Neural-network predictions for known or invented materials

| crystal | symmetry | theory | Im ε_inter at ħω = 1.5 eV |
|---|---|---|---|
| Ca2AgGeSb3Pd3 | C2 | ML-r2SCAN meta-GGA | 15.4 |